Surrogate-model predictions

{"formula": "beta-silicon carbide", "case": "substitutional B impurity at the Si site neighboring a Co interstitial", "xc": "ML-predicted HSE06", "binding energy (positive if they attract) (between neutral defects) [eV]": 3.12}
{"formula": "monoclinic ZrO2", "sg": "P21/c", "case": "Ga on Zr's site next to interstitial Cr", "xc": "ML-HSE06", "remark": "shallow levels aren't counted", "transition level above valence band (0/-1) [eV]": 4.2}
{"formula": "monoclinic hafnium oxide", "case": "substitutional Be impurity at the Hf site neighboring a substitutional Y impurity at the Hf site", "xc": "ML-predicted HSE06", "remark": "shallow levels aren't counted", "transition level above valence band (+2/+1) [eV]": 0.18}
{"formula": "silicon-I", "case": "substitutional Ag neighboring substitutional Zn", "xc": "ML-predicted HSE06", "binding energy (positive if they attract) (between neutral defects) [eV]": 1.8}
{"formula": "wurtzite GaN", "sg": "P63mc", "case": "P on N's site next to interstitial Cu", "xc": "ML-HSE06", "binding energy (positive if they attract) (Fermi level at mid-gap) [eV]": 0.31}
{"formula": "HfZrO4", "sg": "Pc", "case": "I on O's site next to Y on Hf's site, an ordered alloy", "xc": "estimated HSE06", "binding energy (positive if they attract) (I_O(+3) + Y_Hf(-1) → I_O–Y_Hf(+2)) [eV]": 0.79}
{"formula": "theta-alumina", "case": "substitutional C impurity at the O site neighboring a substitutional Hf impurity at the Al site", "xc": "ML-HSE06", "binding energy (positive if they attract) (C_O(+2) + Hf_Al(+1) → C_O–Hf_Al(+3)) [eV]": -1}
{"formula": "Sc2O3", "sg": "Ia-3", "case": "Ba migration by the interstitial mechanism, bixbyite, charge +2", "xc": "surrogate r²SCAN", "migration barrier [eV]": 2.02}
{"formula": "wurtzite aluminum nitride", "case": "substitutional Fe impurity at the Al site neighboring a substitutional Sr impurity at the Al site", "xc": "estimated HSE06", "remark": "shallow levels aren't counted", "transition level above valence band (+2/+1) [eV]": 0.12}